crystal, space group, case, functional, result
Y4Sb2AsSe, P2/m, -, ML-r2SCAN+rVV10, shear modulus 48 GPa
film of Rb2PtC2(10-10) (P-3m1) on MgTe(10-10) (P6_3mc), -, -, ML-r2SCAN+rVV10 with HSE06 band edges, valence offset (film less substrate) 2.9 eV
CdSe2I2, C2/m, (021) surface, ML-r2SCAN+rVV10, surface energy 0.2 J/m²
I4/mmm Ca4P2O(110) on I4mm BaSrTi2O6(110) [perovskite (100)], -, -, ML-r2SCAN+rVV10 with HSE06 band edges, valence offset (film less substrate) 2.9 eV
InAlBr4, Pnna, (001) surface, ML-r2SCAN+D4, surface energy 0.1 J/m²
RhIrGa4, I41/amd, -, ML-DFT (r2SCAN), shear modulus 32 GPa
Mg2VNi3Sb3, Cc, -, ML-r2SCAN+rVV10, hole mass 1.1 m_e
Bi(0001) coating on Na2O(110), -, -, ML-r2SCAN+rVV10 with HSE06 band edges, electron barrier 1.2 eV